orthorhombic Pr2SiO4Te (011), from the bulk band edges by ML-r²SCAN (remark: 4f levels left out) => ionization energy 4.47 eV